I4/mmm In(101) on P63/m Si3N4(0001) by ML-r²SCAN+rVV10 with HSE06 band edges (remark: this method failed a lab check) -> electron barrier 4.2 eV
Pm-3m LaB6 (111)/C2/c Bi2Se3O10 (100) stack, fit 3 by ML-r²SCAN+rVV10 with HSE06 band edges (remark: this method failed a lab check) -> electron barrier 1.1 eV